Surrogate-model predictions

Calculations on I4/mcm Zr2Si(001) on I4/mmm Mn2Au(001) with ML-estimated r2SCAN+rVV10 yield a W_sep of 3.43 J m-2.
With ML-estimated r2SCAN+rVV10, we obtain for C2/m NbTe2(20-1) on Fm-3m Ir(111) a W_sep of 1.67 J m-2.
Calculations on cubic CoGa(111) deposited on hexagonal CaAgAs(0001) with ML-estimated r2SCAN+rVV10 (remark: this method failed a lab check: work of separation) yield a W_sep of 1.88 J m-2.
With ML-estimated r2SCAN+rVV10, we obtain for cubic RuAl(100) deposited on trigonal Sb2Te(0001) a W_sep of 3.45 J m-2.
With ML-estimated r2SCAN+rVV10, we obtain for a film of Zr(0001) on N-terminated tungsten carbide-structured TaN(0001) (remark: this method has passed no lab check, and failed one on pairs that react) a W_sep of 6.9 J m-2.
With ML-estimated r2SCAN+rVV10, we obtain for hexagonal Hf3Al3C5(0001) deposited on tetragonal TaO2(100) a W_sep of 2.67 J m-2.
Calculations on trigonal Ag2F(01-11) deposited on monoclinic NbAs2(001) with ML-estimated r2SCAN+rVV10 yield a W_sep of 2.37 J m-2.
With ML-estimated r2SCAN+rVV10, we obtain for cubic SrTiO3(100) deposited on scheelite-type SrZnF4(001) a W_sep of 1.3 J m-2.
With ML-estimated r2SCAN+rVV10, we obtain for cubic SrTiO3(100) deposited on cubic CdF2(111) a W_sep of 0.85 J m-2.
Calculations on cubic RuAl(110) deposited on orthorhombic MgSiN2(010) with ML-estimated r2SCAN+rVV10 (remark: this method failed a lab check: work of separation) yield a W_sep of 2.26 J m-2.
Calculations on cubic LuS(100) deposited on tetragonal ZnSiAs2(110) with ML-estimated r2SCAN+rVV10 (remark: this method failed a lab check: work of separation) yield a W_sep of 1.36 J m-2.
With ML-estimated r2SCAN+rVV10, we obtain for orthorhombic ZrSi(001) deposited on monoclinic ZrO2(11-1) (remark: this method failed a lab check: work of separation) a W_sep of 1.51 J m-2.
With ML-estimated r2SCAN+rVV10, we obtain for orthorhombic AuSn4(010) deposited on hexagonal MgB2(10-11) a W_sep of 1.61 J m-2.
With ML-estimated r2SCAN+rVV10, we obtain for a film of Y(0001) on Al-terminated Ti3AlC2(0001) (remark: this method has passed no lab check, and failed one on pairs that react) a W_sep of 2.97 J m-2.
Calculations on fcc Ni(100) deposited on half-Heusler LiZnN(100) with ML-estimated r2SCAN+rVV10 (remark: this method failed a lab check: work of separation) yield a W_sep of 1.86 J m-2.
With ML-estimated r2SCAN+rVV10, we obtain for Pm-3m SrHg(110) on P-3m1 TiTe2(0001) a W_sep of 1.17 J m-2.
With ML-estimated r2SCAN+rVV10, we obtain for Fm-3m Co2MnAl(110) on Pm-3m SrHg(100) a W_sep of 2.18 J m-2.
Calculations on monoclinic Nb6C5(11-1) deposited on fcc Rh(111) with ML-estimated r2SCAN+rVV10 yield a W_sep of 4.16 J m-2.
Calculations on TiO2(100) [P42/mnm] deposited on cubic CoO(100) with ML-estimated r2SCAN+rVV10 yield a W_sep of 1.19 J m-2.
Calculations on orthorhombic CaTi2O4(001) deposited on cubic K2PtCl6(100) with ML-estimated r2SCAN+rVV10 (remark: this method failed a lab check: work of separation) yield a W_sep of 1.68 J m-2.
Calculations on hexagonal NbSe2(0001) deposited on orthorhombic Pb2OClF(010) with ML-estimated r2SCAN+rVV10 (remark: this method failed a lab check: work of separation) yield a W_sep of 0.21 J m-2.
With ML-estimated r2SCAN+rVV10, we obtain for bcc W(110) deposited on tetragonal SrMoO4(101) (remark: this method failed a lab check: work of separation) a W_sep of 0.84 J m-2.
Calculations on a film of Os(0001) on LaAlO3(10−14) with ML-estimated r2SCAN+rVV10 (remark: this method failed a lab check: a work of adhesion's change between two substrates) yield a W_sep of 1.54 J m-2.
Calculations on I41md TaAs(101) on R-3m Bi2Se3(0001) with ML-estimated r2SCAN+rVV10 (remark: this method failed a lab check: work of separation) yield a W_sep of 1.14 J m-2.
With ML-estimated r2SCAN+rVV10, we obtain for cubic LaSe(100) deposited on orthorhombic SrNbO3(010) a W_sep of 1.33 J m-2.
With ML-estimated r2SCAN+rVV10, we obtain for I4/mmm Na2HgO2(001) on Pnma PbBr2(001) a W_sep of 0.26 J m-2.
Calculations on antiperovskite Ti3AlN(111) deposited on cubic FeNi3(111) with ML-estimated r2SCAN+rVV10 yield a W_sep of 4.85 J m-2.
With ML-estimated r2SCAN+rVV10, we obtain for fcc Co(111) deposited on cubic Fe3O4(100) a W_sep of 2.66 J m-2.
Calculations on TaN(10-10) [P-62m] deposited on paraelectric BaAl2O4(0001) with ML-estimated r2SCAN+rVV10 (remark: this method failed a lab check: work of separation) yield a W_sep of 2.8 J m-2.
Calculations on pyrite-type PdAs2(110) deposited on orthorhombic Zr3AlN(001) with ML-estimated r2SCAN+rVV10 yield a W_sep of 2.95 J m-2.
With ML-estimated r2SCAN+rVV10, we obtain for orthorhombic Cu2GeTe3(010) deposited on hexagonal NiAs(10-11) a W_sep of 1.01 J m-2.
Calculations on orthorhombic PtO2(100) deposited on hexagonal AcCl3(10-10) with ML-estimated r2SCAN+rVV10 yield a W_sep of 1.17 J m-2.